Every entry in this file is a machine-learned estimate of what the listed functional would return, not a calculated or measured result. Some random noise has been added.

The ML-estimated r²SCAN result for the dopant segregation energy (positive if the dopant prefers the semiconductor interior to every interface site) of an interstitial Fe atom at the junction of Y and Ge(001) (remark: an idealized interface) is -2.15 eV.
Checked the ML-estimated r²SCAN separation energy per unit area (after relaxation, impurity kept on the side that minimizes the energy) for Sn(100) deposited over C at a coverage of 0.33 ML on LiNbO3(11-20) (remark: not checked against measurements) and got about 0.5 J/m².
ML-estimated HSE puts the binding energy (positive if they attract) (between neutral defects) for a W vacancy complexed with an Al interstitial (V_W–Al_i) in 2H-WS2 at 4.36 eV.
Modelling a vacant site bordered by one N and two Ga in substitutional positions in diamond-cubic Ge (remark: all defects neutral) with ML-estimated HSE, one finds that the overall binding energy is about 3.2 eV.
If ML-estimated HSE is used for Zn on Ge's site next to interstitial vanadium in zinc-blende SiGe (F-43m, an ordered alloy), the resulting binding energy (positive if they attract) (between neutral defects) is about 2.1 eV.
The ML-estimated r²SCAN functional places the energy of segregation (dopant at the optimal interface site minus dopant in the semiconductor) for Ti on Si(110) with substitutional Sn at the interface (remark: an idealized interface) at -0.1 eV.
The ML-estimated HSE number for the binding energy E_b (> 0 is attractive) for neutral defects of the silicon-aluminum pair (Si_P–Al_In) in zinc-blende indium phosphide is 0.28 eV.
Based on ML-estimated HSE, the binding energy E_b for neutral pair from neutral constituents (positive means attraction) for a complex of a C interstitial and a Cl interstitial in fluorite CeO2 is estimated at about 1.48 eV.
Property: E_bind (positive if bound) for neutral pair from neutral constituents; system: a zirconium dopant on a tin site paired with a zirconium interstitial defect in cassiterite (tin dioxide); ML-estimated HSE value: 0.63 eV.
The ML-estimated r²SCAN prediction for the best-site segregation energy of the Co interstitial at the interface between Ti5Si3 and Ge(001) (remark: an idealized interface) is -3.4 eV.
In this work, the interstitial detachment energy (cost of moving the added interstitial far from the cluster, all species neutral) for a cluster of three In substituted next to a vacancy in Si with an interstitial Hf atom attached at the ML-estimated HSE level is 1.9 eV.
Method: ML-estimated r²SCAN; property: separation energy per unit area (after relaxation, impurity kept on the side that minimizes the energy); structure: Ag(001) on Ti-terminated Ti5Si3(0001) with C impurities at 1.0e15 cm⁻² between them (remark: not checked against measurements); value: 0.8 J/m².
